* V₆TaSb (Amm2): ML-r2SCAN bulk modulus 168 GPa
* ordered TiIn₀.₂Al₀.₈ (P4/mmm): ML-r2SCAN bulk modulus 115 GPa
* Y8Bi7Sb (F-43m): ML-r2SCAN+rVV10 bulk modulus 56 GPa
* GaLaO₂Se (P4mm): ML-r2SCAN bulk modulus 99 GPa
* Y₂Pd₂ZnSi (P2₁2₁2₁): ML-r2SCAN bulk modulus 103 GPa
* AlHgMgCuTe₄ (P2₁/c): ML-r2SCAN bulk modulus 42.4 GPa
* MoSrB (Cmcm): ML-r2SCAN bulk modulus 51.8 GPa
* TiZnGaAl (Pmmm): ML-r2SCAN bulk modulus 119 GPa
* Ag₃ZnY₄ (P2₁/m): ML-r2SCAN bulk modulus 67 GPa
* Si10H14MnN8O2 (P-1): ML-r2SCAN+rVV10 bulk modulus 25.6 GPa
* Ru₄IrAg₃ZnTi₅ (P2/m): ML-r2SCAN bulk modulus 171 GPa
* Bi₂SrO₄ (C2): ML-r2SCAN bulk modulus 28.1 GPa
* NiCaAs (I4₁md): ML-r2SCAN bulk modulus 87 GPa
* SrSn2Sb2P4 (C2/c): ML-PBEsol bulk modulus 39.8 GPa
* W₄V₄O₁₃ (P1̄): ML-r2SCAN+U bulk modulus 197 GPa
* Pd₈Cu₂VSe (I4/mmm): ML-r2SCAN bulk modulus 162 GPa
* BaZn₃CuAs₂Pt₂ (Pmn2₁): ML-r2SCAN bulk modulus 94 GPa
* Mo₃AlN₅ (Pmn2₁): ML-r2SCAN bulk modulus 284 GPa
* Hf3Zr2ZnGe3B4 (P-6m2): ML-r2SCAN bulk modulus 155 GPa
* TmTcNiMo2Ir (Cm): ML-r2SCAN+rVV10 bulk modulus 227 GPa
* Sn₃CrIr₂Sr₂ (Pbcm): ML-r2SCAN bulk modulus 75 GPa
* Sn₁₃Ag₆La₂As₃ (P3m1): ML-PBEsol bulk modulus 61 GPa
* InPt₄Cs₅ (I4̄): ML-r2SCAN bulk modulus 19.6 GPa
* Cs4ZnS2 (R-3m): ML-r2SCAN+rVV10 bulk modulus 12.0 GPa
* Sr3LiAs3O11 (Pmmm): ML-r2SCAN bulk modulus 77 GPa
* Ca8HgGe15O40 (Cm): ML-r2SCAN bulk modulus 149 GPa
* Sr3ScSbTe2Se (R3m): ML-r2SCAN+rVV10 bulk modulus 44.5 GPa
* GaZn₂LiS₄ (I4̄2m): ML-r2SCAN+rVV10 bulk modulus 66 GPa
* Pb₂NbSr (P4/mmm): ML-r2SCAN bulk modulus 56 GPa
* ZrAuGa₆Ba₂ (R3̄m): ML-r2SCAN bulk modulus 62 GPa
* GaHg₂FeS₄ (P1): ML-r2SCAN bulk modulus 42.2 GPa
* Au₁₂Ag₁₈In₃Al₄La₂ (P6₃/mmc): ML-r2SCAN bulk modulus 105 GPa